Surrogate-model predictions

ML-r2SCAN+rVV10 predicts that InTe(100) deposited on NbIr(101) has a W_sep of 1.88 J m-2.